Machine-learning estimates, not calculations

We ran surrogate HSE06 on a Se atom occupying an O lattice site paired with a vacant O site (Se_O–Va_O) in theta-aluminum oxide and found that its binding energy of the complex (neutral pair from neutral constituents, energy cost of separating the pair) is 0.57 eV.